According to ML-DFT-HSE06, a (01-1) slab of Sn2H3GePO3Cl2 [P-1, triclinic] (from the bulk band edges) has an ionization potential of 6.34 eV.

At the ML-DFT-r2SCAN level, a (011) slab of BaSiN2 [P21/c, monoclinic] (from the bulk band edges) shows an ionization potential of 2.52 eV.

At the ML-r2SCAN+rVV10 level, a (102) slab of CsPbF3 [Pnma, orthorhombic] (from the bulk band edges) shows an ionization potential of 5.27 eV.

According to ML-r2SCAN+rVV10, the (112) surface of RbCuNpSe3 [Cmcm] (from the bulk band edges) has an ionization potential of 4.66 eV.

According to ML-DFT-HSE06, a (001) slab of Zn4P2O [I4/mmm, tetragonal] (from the bulk band edges) has an ionization potential of 4.76 eV.

According to ML-DFT-r2SCAN, a (010) slab of RbNbB2O6 [Pmn21, orthorhombic] (from the bulk band edges) has an ionization potential of 6.51 eV.

According to ML-DFT-r2SCAN, a (10-11) slab of SrMg2As2 [P-3m1, trigonal] (from the bulk band edges) has an ionization potential of 3.86 eV.

At the ML-DFT-HSE06 level, a (001) slab of Y3Bi4As2O12F3 [P4/mmm, tetragonal] (from the bulk band edges) shows an ionization potential of 6.08 eV.

According to ML-DFT-r2SCAN, the (211) surface of MgV2Co3Sb3 [Imm2] (from the bulk band edges) has an ionization potential of 4.55 eV.

According to ML-DFT-HSE06, a (100) slab of Rb2Bi2As2O7 [Imm2, orthorhombic] (from the bulk band edges) has an ionization potential of 5.46 eV.

At the ML-DFT-r2SCAN level, a (011) slab of Be2SnO4 [Pbca, orthorhombic] (from the bulk band edges) shows an ionization potential of 7.57 eV.

At the ML-DFT-HSE06 level, a (100) slab of CaBGeN3 [P21, monoclinic] (from the bulk band edges) shows an ionization potential of 4.74 eV.

According to ML-r2SCAN+U, a (0001) slab of NiSnF6 [R-3, rhombohedral] (from the bulk band edges) has an ionization potential of 10.31 eV.

According to ML-DFT-HSE06, a (001) slab of PMg2AlSe4 [I-42m, tetragonal] (from the bulk band edges) has an ionization potential of 6.59 eV.

At the ML-DFT-HSE06 level, a (001) slab of BaPd2Se4 [P21/m, monoclinic] (from the bulk band edges) shows an ionization potential of 3.76 eV.

At the ML-r2SCAN+rVV10 level, the (10-11) surface of K8I3Br4Cl [R-3m] (from the bulk band edges) shows an ionization potential of 5.93 eV.

According to ML-DFT-HSE06, a (001) slab of Cs3La(AsO4)2 [Pm, monoclinic] (from the bulk band edges) has an ionization potential of 5.92 eV.

At the ML-DFT-HSE06 level, the (001) surface of CaHf(AsO4)2 [I-4m2] (from the bulk band edges) shows an ionization potential of 8.71 eV.

According to ML-DFT-HSE06, a (001) slab of B2CrSbO6 [P21/c, monoclinic] (from the bulk band edges) has an ionization potential of 6.21 eV.

According to ML-DFT-HSE06, a (01-12) slab of Sc3InS6 [R3, rhombohedral] (from the bulk band edges) has an ionization potential of 6.56 eV.

At the ML-DFT-HSE06 level, a (110) slab of Tl2Ti5O11 [C2/m, monoclinic] (from the bulk band edges) shows an ionization potential of 6.86 eV.

According to ML-DFT-r2SCAN, a (100) slab of Ba6Bi2As8Au4O35 [C2/c, monoclinic] (from the bulk band edges) has an ionization potential of 5.85 eV.

According to ML-DFT-HSE06, a (101) slab of YScGaBiPd2 [I-42m, tetragonal] (from the bulk band edges) has an ionization potential of 3.93 eV.

According to ML-DFT-HSE06, a (102) slab of K3TlNbO3F3 [Amm2, orthorhombic] (from the bulk band edges) has an ionization potential of 4.74 eV.

At the ML-DFT-HSE06 level, a (10-10) slab of Co2Al4O9 [P-3c1, trigonal] (from the bulk band edges) shows an ionization potential of 7.75 eV.

At the ML-DFT-HSE06 level, a (001) slab of Ba(N3)Br [P21/m, monoclinic] (from the bulk band edges) shows an ionization potential of 6.76 eV.

According to ML-DFT-HSE06, a (101) slab of AgNb2F12 [P-1, triclinic] (from the bulk band edges) has an ionization potential of 10.83 eV.

At the ML-DFT-HSE06 level, a (021) slab of LiV(HPO4)2 [P21212, orthorhombic] (from the bulk band edges) shows an ionization potential of 7.77 eV.

According to ML-DFT-HSE06, a (111) slab of cyclotriborazane (B3N3H12) (from the bulk band edges) has an ionization potential of 7.70 eV.

At the ML-DFT-HSE06 level, a (01-12) slab of In2O3 [R-3c, rhombohedral] (from the bulk band edges) shows an ionization potential of 7.18 eV.

At the ML-DFT-HSE06 level, a (001) slab of Ba2SiS4 [Pnma, orthorhombic] (from the bulk band edges) shows an ionization potential of 5.06 eV.

At the ML-DFT-HSE06 level, a (100) slab of K3AuAs4 [Pmmn, orthorhombic] (from the bulk band edges) shows an ionization potential of 3.73 eV.